Throughout this document, values are a machine-learned model's estimates of what the named functional would produce, not calculations or measurements. Some random noise has been added.

What does ML-r2SCAN give for the work of separation (relaxed separated slabs minus the joined interface, per unit area, with the impurity on its preferred side) of a film of TiAl(101) on HfO2(-111) (baddeleyite structure) with S at an areal density of 6.1 nm^-2 at the interface (remark: not checked against measurements)? 0.52 J/m².
In the ML-HSE06 description of a defect pair in monolayer WS2 with an extra Na atom on the monolayer next to O substituting for S (remark: all defects neutral), the binding energy is 1.70 eV.
For reference, the ML-HSE06 total cluster binding energy for a vacancy decorated with one In and two Mg on adjacent substitutional sites in Si (Fd-3m) (remark: all defects neutral) is 5.5 eV.
Modelling the Mo interstitial trapped at a vacant O site in litharge-type SnO with ML-HSE06, one finds that the association energy (energy released on pairing, with all species neutral) is 0.8 eV.
For reference, the ML-HSE06 defect binding energy (pair and separate parts all uncharged, positive means bound) for the 1NN complex of Ga substituting for Ge with S at a site normally held by Ge in germanium is about 1.5 eV.
For the separation energy per unit area (after relaxation, impurity kept on the side that minimizes the energy) of the In(101)/Si2N2O(010) (sinoite structure) junction incorporating 3.5e14 C atoms per square centimetre (remark: not checked against measurements), ML-r2SCAN yields about 1.0 J/m².
